# Surrogate-model predictions for materials that may not exist (not simulated directly)

With ML-r2SCAN+rVV10 with HSE06 band edges, we obtain for Pb₂ZrTiO₆(100) [perovskite (110)] on a Gd₃BiO₃(001) substrate (remark: 4f levels left out) a hole barrier from Pb₂ZrTiO₆ into Gd₃BiO₃ of -3.48 eV.